These calculated values have been blurred a little, so none is exact

Crystal  Symmetry  System  Method  Remark  Charge-state transition level (5+/3+) referenced to the VBM [eV]
monoclinic HfO2  P21/c  S on O's site next to Y on Hf's site  approximate HSE06  the host may rearrange around S_O–Y_Hf(+5); S_O–Y_Hf(+5) may not be converged; a level of S_O–Y_Hf may be missing  1.38